Machine-learning estimates, not calculations

Calculations on a ZrB₂(101̄1) (P6/mmm)/Pb(111) (Fm3̄m) stack with ML-estimated r2SCAN+rVV10 yield a work of separation W_sep of 1.74 J/m2.
With ML-estimated r2SCAN+rVV10, we obtain for Pm-3m ErMg(110) on Cmcm NiB(111) a work of separation W_sep of 3.37 J/m2.